Surrogate-model predictions

BiOBr (001) (P4/nmm) covered by WO3 (001) (P4/nmm)
functional: ML-predicted r2SCAN+rVV10
work of separation: 0.26 J/m²

BP (111)A (F-43m) covered by Mg (0001) (P63/mmc)
functional: ML-predicted r2SCAN+rVV10
remark: this method failed a lab check: work of separation
work of separation: 1.9 J/m²